Surrogate-model predictions

Compound & Method & Remark & Work of separation W_sep [J m-2] \\
\hline
hexagonal Sm(0001)/trigonal Ti2O(01-11) & ML-r2SCAN+rVV10 & - & 2.45 \\
orthorhombic Y3Ge4(001)/cubic MgAu(110) & ML-r2SCAN+rVV10 & - & 1.69 \\
cubic Sc3InN(110)/C15 MgCu2(100) & ML-r2SCAN+rVV10 & - & 2.48 \\
tetragonal Ti5Te4(100)/ferroelectric orthorhombic ZrO2(110) & ML-r2SCAN+rVV10 & this method failed a lab check: work of separation & 0.82 \\
antiperovskite Ti3InN(111)/α-BiTaO4(010) & ML-r2SCAN+rVV10 & this method failed a lab check: work of separation & 2.1 \\
Fm-3m Ac(111) on Pnma NiSi(001) & ML-r2SCAN+rVV10 & - & 2.79 \\
orthorhombic CoGe2(111)/L21 Co2FeAl(111) & ML-r2SCAN+rVV10 & - & 3.51 \\
cubic MgPd(111)/bcc K(110) & ML-r2SCAN+rVV10 & - & 1.18 \\
rhombohedral Ni3Se2(01-12)/anti-Ruddlesden-Popper Ca4P2O(001) & ML-r2SCAN+rVV10 & this method failed a lab check: work of separation & 0.71 \\
Bi(0001)/rock salt-type VN(001) stack & ML-r2SCAN+rVV10 & this method has passed no lab check, and failed one on pairs that react & 0.73 \\
hexagonal Ho(10-10)/tetragonal BaO2(110) & ML-r2SCAN+rVV10 & this method failed a lab check: work of separation & 4.34 \\
Pm-3m ScPt3(100) on Pnma SrRuO3(010) & ML-r2SCAN+rVV10 & - & 4.05 \\